# Surrogate-model predictions for possibly hypothetical materials (not simulated directly)

| crystal | symmetry | system | functional | remark | result |
|---|---|---|---|---|---|
| Nb₅PdB₂ | I4/mcm | - | ML-r²SCAN | - | G 99 GPa |
| Ag₂NiPtO₄ | Pmm2 | - | ML-r2SCAN+U | without LO-TO splitting | highest optical phonon frequency at Γ 630 1/cm |
| R-3m RbLaO2(10-14) on I4/mmm Bi2O2Se(103), fit 2 | - | - | ML-r2SCAN+rVV10 with HSE06 band edges | - | valence-band edge of RbLaO₂ above that of Bi₂O₂Se -0.90 eV |
| P-3m1 TiS2(0001) on Fm-3m NiO(100) | - | - | ML-r2SCAN+rVV10 with HSE06 band edges | - | valence-band edge of TiS₂ above that of NiO 0.96 eV |
| GeAsSe (001) covered by SiO₂ (100) (P4₁2₁2), coincidence cell 2 | - | - | ML-r2SCAN+rVV10 with HSE06 band edges | - | valence-band edge of SiO₂ above that of GeAsSe -2.51 eV |
| Ga₃Al₈ | C2/m | Ga_Al + Al_Ga antisite pair, charge: 0 | ML-r²SCAN | - | energy required to interchange two atoms on nearby lattice sites -0.01 eV |
| NiB metallic glass (atomic ratio Ni:B = 80:20) | - | - | ML-r²SCAN | a learned potential made the glass; the modulus is about 15% above a fully relaxed glass's | Young's modulus E 132 GPa |
| AgGaS₂ | Pmn2₁ | evaluated at temperature T = 300 K | ML-r²SCAN | - | isotope-pure lattice thermal conductivity (LTC) 1.27 W/mK |
| Cs₄Dy₃BiS₈ | R-3m | Dy antisite on the S site, growth conditions most conducive to defect formation | ML-r2SCAN+rVV10 with HSE06 band edges | further charges may be stable | defect formation energy at mid-gap 3.93 eV |
| Zn7P10 | Fdd2 | Si on P's site, in the growth that favours it most | ML-r2SCAN with HSE06 band edges | further charges may be stable | defect formation energy at mid-gap 0.89 eV |
| BaCO₃ | Pnma | Na dopant on a Ba site, growth conditions most conducive to defect formation | ML-r2SCAN with HSE06 band edges | further charges may be stable | defect formation energy at mid-gap -0.35 eV |
| Fr₂SeOF₄ | Cmcm | - | ML-r²SCAN | - | average electron effective mass 2.39 mₑ |
| K₂YGeRuSe₃O₃ | C2/m | - | ML-r²SCAN | - | G 24.3 GPa |
| tetragonal Y₂Ge₂O₇ | - | - | ML-r²SCAN | - | electronic contribution to the dielectric constant 3.48 |
| Ta–Nb–Ni–B metallic glass (70 at.% Ta, 19 at.% Nb, 8 at.% Ni and 3 at.% B) | - | - | ML-r²SCAN | a learned potential made the glass | mass density (ρ) 14.20 g/cm3 |
| Nb₂₅Sb₃P₄N₃ | Fmmm | - | ML-HSE | - | predicted band gap 0.00 eV |
| Mo (111)/single-layer Bi₂Te₃ | - | - | ML-r2SCAN+rVV10 with HSE06 band edges | this method failed a lab check | electron injection barrier -0.73 eV |
| Mg₃BN₃ (10-10) with an Ir (110) overlayer | - | - | ML-r2SCAN+rVV10 with HSE06 band edges | this method failed a lab check | electron injection barrier 1.21 eV |
| film of CuAl₂ (110) on tetragonal HfO₂ (100) | - | - | ML-r2SCAN+rVV10 | this method failed a lab check | work of separation (WoS) 1.57 J/m^2 |
| Li₃Si₄Ge₈Ir₃ | I4/mcm | - | ML-r2SCAN+rVV10 | - | bulk modulus B_0 117 GPa |
| RhAg₈ | P-3m1 | - | ML-r²SCAN | - | predicted band gap 0.00 eV |
| PrOBr (001) with a Ta (110) overlayer | - | - | ML-r2SCAN+rVV10 with HSE06 band edges | this method failed a lab check; 4f levels left out | electron injection barrier 1.43 eV |
| Gd2MoO5 | P21/c | (10-1) surface | ML-r²SCAN | - | ionisation energy 4.09 eV |
| Zn₆AgBSe₂S₉ | Pmn2₁ | - | ML-r2SCAN+rVV10 | - | effective mass of holes 1.46 mₑ |